These calculated values have been blurred a little, so none is exact.

Within the approximate HSE approximation, the E_bind (neutral pair from neutral constituents, energy released on pairing) for Ge substituting for Si next to Mg substituting for Si (Ge_Si–Mg_Si) in α-quartz SiO2 (P3221) (remark: the host may rearrange around Mg_Si(0)) takes the value about 0.41 eV.
If approximate HSE is used for C substituting for N next to an O vacancy defect (C_N–Vac_O) in sinoite (Si2N2O), the resulting E_bind (neutral pair from neutral constituents, energy released on pairing) is about -0.16 eV.
Going by approximate HSE, the E_bind (neutral pair from neutral constituents, energy released on pairing) for a substitutional Al impurity next to a substitutional Mg impurity (Al_C–Mg_C) in cubic diamond (C) should be 5.10 eV.
The E_bind (neutral pair from neutral constituents, energy released on pairing) that approximate HSE assigns to Be on Ga's site next to a vacancy of Ga in CuAu-I ordered InGaAs2 (P-4m2, an ordered alloy) (remark: Be_Ga–v_Ga(0) can rearrange into a lower defect; the host may rearrange around Be_Ga–v_Ga(0); Be_Ga–v_Ga can rearrange into a lower defect; v_Ga can rearrange into a lower defect) is 0.66 eV.
If you need the E_bind (neutral pair from neutral constituents, energy released on pairing) for Ge on C's site next to a vacancy of C in C (Fd-3m), approximate HSE gives 5.40 eV.
With approximate HSE, the E_bind (neutral pair from neutral constituents, energy released on pairing) for vanadium substituting for Si next to a Si vacancy defect in 4H-SiC (remark: vanadium_Si–v_Si(0) can rearrange into a lower defect; vanadium_Si–v_Si can rearrange into a lower defect; v_Si can rearrange into a lower defect) is 0.67 eV.
If approximate HSE is used for B substituting for Al next to Ge substituting for Al (B_Al–Ge_Al) in 2H-AlN, the resulting E_bind (neutral pair from neutral constituents, energy released on pairing) is about 0.57 eV.
Going by approximate HSE, the E_bind (neutral pair from neutral constituents, energy released on pairing) for a substitutional Be impurity next to a H interstitial (Be_C–H_i) in cubic diamond (C) should be 3.9 eV.
In the case of a vacancy of O next to interstitial H in rutile SnO2 (P42/mnm) (remark: the atom fills the vacancy), the E_bind (neutral pair from neutral constituents, energy released on pairing) from approximate HSE is about 0.6 eV.
The short answer is that the approximate HSE E_bind (neutral pair from neutral constituents, energy released on pairing) for F on N's site next to interstitial F in wurtzite GaN (P63mc) (remark: F_i can rearrange into a lower defect) is about 3.9 eV.
We consider B substituting for C next to B substituting for Si (B_C–B_Si) in 4H-SiC, for which the approximate HSE E_bind (neutral pair from neutral constituents, energy released on pairing) is about 1.65 eV.
If approximate HSE is used for Fe substituting for Ga next to Li substituting for Ga (Fe_Ga–Li_Ga) in beta-Ga2O3 (C2/m), the resulting E_bind (neutral pair from neutral constituents, energy released on pairing) is 0.59 eV.
For B on Ga's site next to B on Ga's site in wurtzite GaN (P63mc), approximate HSE gives the E_bind (neutral pair from neutral constituents, energy released on pairing) as -0.10 eV.
The approximate HSE result for the E_bind (neutral pair from neutral constituents, energy released on pairing) of C substituting for N next to S substituting for N (C_N–S_N) in wurtzite GaN is 2.91 eV.
For reference, the approximate HSE E_bind (neutral pair from neutral constituents, energy released on pairing) for C on Ga's site next to C on N's site in wurtzite GaN (P63mc) is about 3.5 eV.
